Working with TiAg0.6K1.4I6O18? Remember its ML-estimated band gap E_g is 2.10 eV.
Working with AgGa2LiTe4? Remember its ML-estimated thermal conductivity is 1.38 W/m·K.